Cd2Si2AsP3 (C2), H interstitial (H_i), in the growth that favours it most; ML-r2SCAN with HSE06 band edges (remark: further charges may be stable); charge-state -1 formation energy (EF at the VB maximum): 3.08 eV
BaCo2GeS6 (C2/c); ML-r2SCAN+rVV10; ρ: 4.08 g/cc
Ba2La2O5 (Pnma); ML-DFT-r2SCAN; equivalent Debye temperature for the first phonon frequency moment: 400 K
Mg4ZnS5 (P2_1); ML-DFT-r2SCAN; ρ: 2.45 g/cc